ML-HSE06 gives BaAcAgSe₃ (Cmcm) an electronic permittivity of 5.94.
ML-r2SCAN gives Ba₇Nb₄Ru₄PbO₂₄ (R3m) an electronic permittivity of 8.5.
ML-r2SCANh gives CaDyTaO5 (P21/c) an electronic permittivity of 3.76.
ML-HSE06 gives CuHg₂AlTe₄ (I-4) an electronic permittivity of 9.7.